Estimated by a model fitted to DFT

## SiC, Ti_Si-V_Si pair in charge state +4, 3C
ML-r2SCAN results
rate-limiting migration barrier: 5.06 eV

## LiTaO3, +2 state of the interstitial Be atom, rhombohedral
ML-r2SCAN results
migration enthalpy: 1.03 eV

## hexagonal La2O3, interstitially diffusing Zr carrying total charge +2
ML-HSE06 results
kinetic barrier to long-range diffusion: 1.83 eV

## GaP (space group F-43m), diffusing Lu interstitials carrying total charge +1, zinc-blende
estimated HSE06 results
long-range migration barrier: 1.58 eV